Estimates, from a fitted model

Columns: ML-estimated electron affinity [eV]; ML-estimated modulus of compression [GPa]
CH5N2AlCl3 (Pm-3m) 2.3 12.5
Co2Se3 4.6 91
EuAg2GeSe4 4.5 40.2
ZrH6CBr3N 3.4 13.9
Zn1.5Sn0.5N2 4.3 147
Sb0.47P0.53 4.2 40.5
P2SmCCl3O5 2.5 22.1
Ag2SrGeSe4 4.3 40.6
K2RbAs (Fm-3m) 1.1 17.5
Ba3Cu2Te5 3.0 35.2
Ga3Ge28 4.4 68
SrZnCu2GeSe5 3.9 50.0
Zn0.89Sn1.11N2 4.6 135
Dy2S2.97Te0.03 4.4 86
CH6NPdCl3 (Pc) 4.0 13.4
CsCa0.98Tm0.02Br1.9I1.1 1.2 15.4